cadmium cyanamide (11-20) grown on selenium(10-10) / ML-r2SCAN+rVV10 with HSE06 band edges / VBO (CdCN2 − Se) 0.1 eV
SmGaO3 (samarium gallium oxide) [Pnma, #62], neutral samarium vacancy, samarium chemical potential at its upper limit / ML-r²SCAN / formation enthalpy 13.8 eV
ScTi4C4N [I4/mmm] / ML-r²SCAN / modulus of rigidity (G) 189 GPa
CaLa4S5 (calcium lanthanum sulfide) [I4/m, #87] / ML-r2SCAN+rVV10 / modulus of rigidity (G) 44 GPa
non-crystalline Zr77W15Ni8 / ML-r²SCAN (remark: a learned potential made the glass; the modulus is about 15% above a fully relaxed glass's) / tensile modulus 73 GPa
Sc3SiB5 [P-62m, #189], B–Sc antisite pair, charge: 0 / ML-r²SCAN / energy cost of swapping two nearby atoms 8.0 eV
amorphous W87Sc13 oxynitride with 24% N / ML-r2SCAN+rVV10 (remark: a learned potential made the glass) / gravimetric density 6.5 g/cm^3
K2HoWO4(PO4) [P21, #4] / ML-r²SCAN / effective mass (holes) 18 m0
66.7GeO2-23.5Y2O3-9.9SiO2 glass (mol%) / ML-r2SCAN with HSE06's shift (remark: a learned potential made the glass; this method failed a lab check) / predicted optical gap E_opt from Tauc extrapolation 4.9 eV
hexagonal Al4SiC4, nitrogen-on-carbon substitution, at the allowed chemical potentials that minimize its formation energy / ML-r2SCAN with HSE06 band edges (remark: further charges may be stable) / formation energy (EF = Eg/2) -0.4 eV
Gd4Se5O21 [P21/c], (001) surface / ML-r2SCAN+rVV10 / E_surf 0.7 J/m²
a-Al2O3 with an Au3Sb overlayer / ML-r²SCAN (remark: a learned potential made the glass) / work of adhesion Wad for rigid separation 0.4 J/m²
Zr18MnAlOsO10 [F-43m] / ML-r²SCAN / incompressibility 171 GPa
CrMoN2 (chromium molybdenum nitride) [P3m1, #156], (11-20) slab / ML-RPBE / H adsorption energy (RPBE) -0.7 eV
Pt3InBi2 intermetallic [Cmcm, #63] / ML-HSE06 with spin-orbit coupling / predicted band-gap energy 0.0 eV
75.4Ta2O5-14HfO2-10.5ZrO2 glass (mol%) / ML-r2SCAN+rVV10 (remark: a learned potential made the glass) / energy of formation ΔEf -3.1 eV per atom
HfGe3O8 [P2/c] / ML-r2SCANh (remark: without LO-TO splitting) / top zone-centre optical mode 858 cm^-1
Zn2NiMn3O8 (zinc nickel manganese oxide) [C2/m, #12] / ML-HSE / predicted band-gap energy 1.3 eV
Ba2MnGa6 intermetallic [P-3m1, #164] / ML-r²SCAN / E_f -0.4 eV per atom
45HfO2-30SiO2-25BaO glass (mol%) / ML-r2SCAN with HSE06's shift (remark: a learned potential made the glass; this method failed a lab check) / predicted optical gap E_opt from Tauc extrapolation 5.8 eV
ErH2 on Si(110), with segregated N / ML-r2SCAN with HSE06 band edges (remark: this method failed a lab check; 4f levels left out) / φBn 0.3 eV
ZrFe4Te3Se2 [P2, #3] / ML-r²SCAN / predicted band-gap energy 0.3 eV
AlZn3CdIn3Si4N12 [P-1, #2] / ML-DD-r2SCANH with spin-orbit coupling / predicted band-gap energy 3.3 eV
K2Be3O4 (potassium beryllium oxide) [C2/c, #15] / ML-r²SCAN / total (electronic + ionic) dielectric constant 8
Mo2SeS3 [P-6m2] / ML-r2SCAN+rVV10 / orientation-averaged linear expansion coefficient α(300 K) 7 ppm/°C
BaNiAl4O8 (barium nickel aluminum oxide) [P-31m, #162] / ML-r²SCAN / effective mass (holes) 7 m0
Sc12SiN12 [I4mm, #107] / ML-r²SCAN / predicted band-gap energy 0.0 eV
63.2TiO2-19.4Ta2O5-9.7Nb2O5-7.7SiO2 glass (mol%) / ML-r²SCAN (remark: a learned potential made the glass) / static relative permittivity 22
Fd-3m MgCu2(100) on P-6m2 WN(10-10) / ML-r2SCAN+rVV10 (remark: this method failed a lab check) / separation work 2.1 J/m²
ZrHfO4 (zirconium hafnium oxide) [I41/a, #88] / ML-HSE06, on the structure from r2SCAN / HSE06 electronic dielectric constant 4.6
RaAlB3O7 [I-42d, #122] / ML-r²SCAN / effective mass (holes) 4 m0
titanium cobalt antimonide (110) with an osmium(0001) overlayer / ML-r2SCAN+rVV10 (remark: this method failed a lab check) / separation work 4.3 J/m²